1. amorphous Al80In20 oxide: ML-r2SCAN+rVV10 (remark: a learned potential made the glass) ΔEf -2.9 eV atom⁻¹
2. amorphous yttrium tantalum oxide (Ta/(Y+Ta) = 0.08): ML-r2SCAN+rVV10 (remark: a learned potential made the glass) ΔEf -3.8 eV atom⁻¹
3. a-BAlON (37.9 at.% B, 6.2 at.% Al, 35.8 at.% O and 20.1 at.% N): ML-r2SCAN+rVV10 (remark: a learned potential made the glass) ΔEf -2.0 eV atom⁻¹
4. a-ZrSiON (32.2 at.% Zr, 8.6 at.% Si, 14.8 at.% O and 44.4 at.% N): ML-r2SCAN+rVV10 (remark: a learned potential made the glass) ΔEf -2.0 eV atom⁻¹
5. amorphous silicon gallium boron oxide (Ga/(Si+Ga+B) = 0.07, B/(Si+Ga+B) = 0.05): ML-r2SCAN+rVV10 (remark: a learned potential made the glass) ΔEf -2.9 eV atom⁻¹
6. a-SiMgON (32.2 at.% Si, 9.1 at.% Mg, 29.4 at.% O and 29.4 at.% N): ML-r2SCAN+rVV10 (remark: a learned potential made the glass) ΔEf -2.0 eV atom⁻¹
7. Fe–Ta–Co–C amorphous alloy (70 at.% Fe, 10 at.% Ta, 9 at.% Co and 11 at.% C): ML-r2SCAN (remark: a learned potential made the glass) ΔEf 0.1 eV atom⁻¹
8. amorphous Te67Nb16In12W5 oxide: ML-r2SCAN+rVV10 (remark: a learned potential made the glass) ΔEf -1.6 eV atom⁻¹
9. amorphous Zr39H35N26 at 2.236 g/cm³: ML-r2SCAN+rVV10 (remark: a learned potential made the glass) ΔEf -1.2 eV atom⁻¹
10. a-HfAlYSiON (14.5 at.% Hf, 10.9 at.% Al, 8.4 at.% Y, 6.4 at.% Si, 37.7 at.% O and 22.1 at.% N): ML-r2SCAN+rVV10 (remark: a learned potential made the glass) ΔEf -2.7 eV atom⁻¹
11. amorphous strontium hafnium oxide (Hf/(Sr+Hf) = 0.39): ML-r2SCAN+rVV10 (remark: a learned potential made the glass) ΔEf -3.4 eV atom⁻¹
12. Co–Fe–Zr amorphous alloy (54 at.% Co, 24 at.% Fe and 22 at.% Zr): ML-r2SCAN (remark: a learned potential made the glass) ΔEf 0.0 eV atom⁻¹
13. amorphous Si87Ni9B4 oxynitride with 51% N: ML-r2SCAN+rVV10 (remark: a learned potential made the glass) ΔEf -1.8 eV atom⁻¹
14. amorphous Sn88Zr8Zn4 oxide: ML-r2SCAN+rVV10 (remark: a learned potential made the glass) ΔEf -1.9 eV atom⁻¹
15. amorphous aluminum titanium boron oxide (Ti/(Al+Ti+B) = 0.2, B/(Al+Ti+B) = 0.04): ML-r2SCAN+rVV10 (remark: a learned potential made the glass) ΔEf -3.2 eV atom⁻¹
16. amorphous Si84Ge9Mg7 oxide: ML-r2SCAN+rVV10 (remark: a learned potential made the glass) ΔEf -2.8 eV atom⁻¹
17. amorphous tin silicon germanium oxide (Sn0.68Si0.25Ge0.07O2): ML-r2SCAN+rVV10 (remark: a learned potential made the glass) ΔEf -2.0 eV atom⁻¹
18. Co–Zr–Ti–B amorphous alloy (66 at.% Co, 12 at.% Zr, 9 at.% Ti and 13 at.% B): ML-r2SCAN (remark: a learned potential made the glass) ΔEf -0.1 eV atom⁻¹
19. amorphous hafnium aluminum tantalum oxide (Al/(Hf+Al+Ta) = 0.25, Ta/(Hf+Al+Ta) = 0.24): ML-r2SCAN+rVV10 (remark: a learned potential made the glass) ΔEf -3.4 eV atom⁻¹
20. a-As–Sb–Se (23 at.% As, 35 at.% Sb and 42 at.% Se): ML-r2SCAN+rVV10 (remark: a learned potential made the glass) ΔEf -0.1 eV atom⁻¹
21. amorphous yttrium boron oxide (Y0.6B0.4O1.5): ML-r2SCAN+rVV10 (remark: a learned potential made the glass) ΔEf -3.4 eV atom⁻¹
22. amorphous hafnium tantalum strontium oxide (Ta/(Hf+Ta+Sr) = 0.28, Sr/(Hf+Ta+Sr) = 0.21): ML-r2SCAN+rVV10 (remark: a learned potential made the glass) ΔEf -3.5 eV atom⁻¹
23. amorphous hafnium niobium oxide (Nb/(Hf+Nb) = 0.17): ML-r2SCAN+rVV10 (remark: a learned potential made the glass) ΔEf -3.6 eV atom⁻¹
24. Fe–W–B amorphous alloy (84 at.% Fe, 5 at.% W and 11 at.% B): ML-r2SCAN (remark: a learned potential made the glass) ΔEf 0.1 eV atom⁻¹
25. amorphous Sb19Ge13S68: ML-r2SCAN+rVV10 (remark: a learned potential made the glass) ΔEf -0.2 eV atom⁻¹
26. amorphous germanium hafnium aluminum bismuth oxide (Hf/(Ge+Hf+Al+Bi) = 0.2, Al/(Ge+Hf+Al+Bi) = 0.14, Bi/(Ge+Hf+Al+Bi) = 0.09): ML-r2SCAN+rVV10 (remark: a learned potential made the glass) ΔEf -2.3 eV atom⁻¹
27. a-Si0.398C0.409N0.193:H (12 at.% H, mass density 2.488 g cm⁻³): ML-r2SCAN+rVV10 (remark: a learned potential made the glass) ΔEf -0.1 eV atom⁻¹
28. amorphous C78B22: ML-r2SCAN (remark: a learned potential made the glass) ΔEf 0.2 eV atom⁻¹
29. amorphous Mn64Zr36 oxide: ML-r2SCAN+rVV10 (remark: a learned potential made the glass) ΔEf -2.4 eV atom⁻¹
30. a-SiSrON (37.1 at.% Si, 5.1 at.% Sr, 15 at.% O and 42.8 at.% N): ML-r2SCAN+rVV10 (remark: a learned potential made the glass) ΔEf -1.6 eV atom⁻¹
31. amorphous germanium boron silicon niobium oxide (B/(Ge+B+Si+Nb) = 0.2, Si/(Ge+B+Si+Nb) = 0.17, Nb/(Ge+B+Si+Nb) = 0.05): ML-r2SCAN+rVV10 (remark: a learned potential made the glass) ΔEf -2.1 eV atom⁻¹
32. a-Sb–Te–S (63 at.% Sb, 16 at.% Te and 21 at.% S): ML-r2SCAN+rVV10 (remark: a learned potential made the glass) ΔEf 0.0 eV atom⁻¹